Rough figures, taken from calculations and perturbed at random

wurtzite GaN [P63mc], N monovacancy as a nearest neighbour of the Ga vacancy
functional: approximate HSE06
binding energy of the +3 complex: 1.87 eV

HfO2 [Pca21], vacancy left by a missing O atom directly beside a single Zr atom replacing Hf
functional: approximate HSE06
binding energy (positive if they attract) (Zr_Hf(0) + v_O(-1) → Zr_Hf–v_O(-1)): 0.58 eV

beta-Ga2O3 [C2/m], Zn occupying one Ga site in the first coordination shell of the Zn_Ga substitutional defect
functional: approximate HSE06
reaction energy gain for Zn_Ga(-1) + Zn_Ga(-1) → Zn_Ga–Zn_Ga(-2): -0.2 eV